Approximate values from a learned model for materials that may not exist (not calculations)

Calculations on the Hg0.125Cd0.875S0.625Se0.375/In0.1875Al0.25Ga0.5625Sb heterojunction on a (001) InP substrate with ML-HSE06 + spin-orbit coupling (remark: this method failed a lab check) yield a conduction band lineup (In0.1875Al0.25Ga0.5625Sb measured from Hg0.125Cd0.875S0.625Se0.375) of 0.98 eV. With ML-HSE06 + spin-orbit coupling, we obtain for the InAlSb (31.25% In)/MgSeTe (68.75% Te) heterojunction on a (110) CdSe0.625Te0.375 substrate (remark: this method failed a lab check) a conduction band lineup (MgSe0.3125Te0.6875 measured from In0.3125Al0.6875Sb) of 0.03 eV. Calculations on the InAlSb (18.75% In)/AlSb heterojunction on a (001) ZnTe substrate with ML-HSE06 + spin-orbit coupling (remark: this method failed a lab check) yield a conduction band lineup (AlSb measured from In0.1875Al0.8125Sb) of 0.02 eV. With ML-HSE06 + spin-orbit coupling, we obtain for the InGaAs (37.5% In)/Al0.1875Ga0.8125As0.8125Sb0.1875 heterojunction on a (001) InP substrate (remark: this method failed a lab check) a conduction band lineup (Al0.1875Ga0.8125As0.8125Sb0.1875 measured from In0.375Ga0.625As) of 0.39 eV. With ML-HSE06 + spin-orbit coupling, we obtain for the AlGaSb (12.5% Al)/In0.625Ga0.375As0.5P0.5 heterojunction on a (001) GaSb substrate (remark: this method failed a lab check) a conduction band lineup (In0.625Ga0.375As0.5P0.5 measured from Al0.125Ga0.875Sb) of -0.71 eV. Calculations on the In0.75Al0.25As0.75P0.25/In0.6875Al0.3125As0.5P0.5 heterojunction on a (001) AlAs0.4375Sb0.5625 substrate with ML-HSE06 + spin-orbit coupling (remark: this method failed a lab check) yield a conduction band lineup (In0.6875Al0.3125As0.5P0.5 measured from In0.75Al0.25As0.75P0.25) of 0.19 eV. Calculations on Sn/AlAs on AlAs0.75P0.25(001) with ML-HSE06 + spin-orbit coupling (remark: this method failed a lab check) yield a conduction band lineup (AlAs measured from Sn) of 0.04 eV. With ML-HSE06 + spin-orbit coupling, we obtain for In0.4375Al0.5625As/In0.9375Ga0.0625P0.625Sb0.375 on GaSb(110) (remark: this method failed a lab check) a conduction band lineup (In0.9375Ga0.0625P0.625Sb0.375 measured from In0.4375Al0.5625As) of -0.05 eV. With ML-HSE06 + spin-orbit coupling, we obtain for the In0.125Al0.0625Ga0.8125As/In0.4375Al0.375Ga0.1875P heterojunction on a (001) GaAs substrate (remark: this method failed a lab check) a conduction band lineup (In0.4375Al0.375Ga0.1875P measured from In0.125Al0.0625Ga0.8125As) of 0.26 eV. With ML-HSE06 + spin-orbit coupling, we obtain for the ZnMgTe (18.75% Zn)/ZnMgTe (37.5% Zn) heterojunction on a (001) CdTe substrate (remark: this method failed a lab check) a conduction band lineup (Zn0.375Mg0.625Te measured from Zn0.1875Mg0.8125Te) of -0.11 eV. Calculations on the InAlP (18.75% In)/AlGaAs (12.5% Al) heterojunction on a (001) GaP substrate with ML-HSE06 + spin-orbit coupling (remark: this method failed a lab check) yield a conduction band lineup (Al0.125Ga0.875As measured from In0.1875Al0.8125P) of 0.46 eV. With ML-HSE06 + spin-orbit coupling, we obtain for the In0.3125Al0.6875P0.875Sb0.125/AlP heterojunction on a (001) InSb substrate (remark: this method failed a lab check) a conduction band lineup (AlP measured from In0.3125Al0.6875P0.875Sb0.125) of -0.19 eV. With ML-HSE06 + spin-orbit coupling, we obtain for the AlAsSb (87.5% Sb)/AlGaSb (56.25% Al) heterojunction on a (001) InP substrate (remark: this method failed a lab check) a conduction band lineup (Al0.5625Ga0.4375Sb measured from AlAs0.125Sb0.875) of 0.02 eV. With ML-HSE06 + spin-orbit coupling, we obtain for the SiGe (62.5% Ge)/Al0.6875Ga0.3125P0.875Sb0.125 heterojunction on a (001) Si0.40625Ge0.59375 substrate (remark: this method failed a lab check) a conduction band lineup (Al0.6875Ga0.3125P0.875Sb0.125 measured from Si0.375Ge0.625) of -0.16 eV. With ML-HSE06 + spin-orbit coupling, we obtain for the InGaAs (25% In)/Zn0.6875Cd0.3125S0.125Se0.625Te0.25 heterojunction on a (001) In0.25Al0.75As substrate (remark: this method failed a lab check) a conduction band lineup (Zn0.6875Cd0.3125S0.125Se0.625Te0.25 measured from In0.25Ga0.75As) of 0.27 eV. With ML-HSE06 + spin-orbit coupling, we obtain for the In0.3125Ga0.6875As0.375Sb0.625/GaAs heterojunction on a (001) In0.625Al0.375As substrate (remark: this method failed a lab check) a conduction band lineup (GaAs measured from In0.3125Ga0.6875As0.375Sb0.625) of -0.19 eV. With ML-HSE06 + spin-orbit coupling, we obtain for the MgSSe (50% Se)/In0.375Ga0.625As0.375Sb0.625 heterojunction on a (001) InP substrate (remark: this method failed a lab check) a conduction band lineup (In0.375Ga0.625As0.375Sb0.625 measured from MgS0.5Se0.5) of -0.69 eV. With ML-HSE06 + spin-orbit coupling, we obtain for MgS/Al0.375Ga0.625As on InP(001) (remark: this method failed a lab check) a conduction band lineup (Al0.375Ga0.625As measured from MgS) of -0.48 eV. With ML-HSE06 + spin-orbit coupling, we obtain for the In0.6875Ga0.3125As0.5Sb0.5/InAlSb (6.25% In) heterojunction on a (001) In0.375Ga0.625Sb substrate (remark: this method failed a lab check) a conduction band lineup (In0.0625Al0.9375Sb measured from In0.6875Ga0.3125As0.5Sb0.5) of 1.18 eV. Calculations on the InGaAs (56.25% In)/In0.125Al0.8125Ga0.0625As0.625Sb0.375 heterojunction on a (001) InSb substrate with ML-HSE06 + spin-orbit coupling (remark: this method failed a lab check) yield a conduction band lineup (In0.125Al0.8125Ga0.0625As0.625Sb0.375 measured from In0.5625Ga0.4375As) of 0.98 eV. Calculations on the InAlSb (68.75% In)/In0.4375Al0.4375Ga0.125Sb heterojunction on a (001) In0.8125Al0.1875Sb substrate with ML-HSE06 + spin-orbit coupling (remark: this method failed a lab check) yield a conduction band lineup (In0.4375Al0.4375Ga0.125Sb measured from In0.6875Al0.3125Sb) of 0.07 eV. With ML-HSE06 + spin-orbit coupling, we obtain for the In0.0625Al0.6875Ga0.25N/InAlN (12.5% In) heterojunction on a (0001) InMg substrate (remark: this method failed a lab check) a conduction band lineup (In0.125Al0.875N measured from In0.0625Al0.6875Ga0.25N) of 0.09 eV. Calculations on the Al0.75Ga0.25As0.875Sb0.125/AlAsP (68.75% P) heterojunction on a (001) GaAs substrate with ML-HSE06 + spin-orbit coupling (remark: this method failed a lab check) yield a conduction band lineup (AlAs0.3125P0.6875 measured from Al0.75Ga0.25As0.875Sb0.125) of -0.41 eV. Calculations on the AlGaN (31.25% Al)/InAlN (12.5% In) heterojunction on a (0001) Al0.4375Ga0.5625N substrate with ML-HSE06 + spin-orbit coupling (remark: this method failed a lab check) yield a conduction band lineup (In0.125Al0.875N measured from Al0.3125Ga0.6875N) of 0.24 eV.